## Mn5P4 in I4/m, #87
ML-DFT-r2SCAN results
E_f: -0.49 eV atom⁻¹

## Cs2Rb4Hf21O45 in Pm, #6
ML-PBE0 results
E_f: -3.34 eV atom⁻¹

## CeNd2UO8 in Pmmm, #47
ML-DFT-r2SCAN results
E_f: -3.71 eV atom⁻¹

## Li3PdRh3O8 in R-3m, #166
ML-DFT-r2SCAN results
E_f: -1.27 eV atom⁻¹